Compound	Space group	Functional	Result
Ac3RuN4	C2/m, no. 12	ML-r2SCAN	mean sound speed 2.78 km/s
Sr2ZrSnO6	P21/c	ML-r²SCAN+U	elastic constant (C33) 285 GPa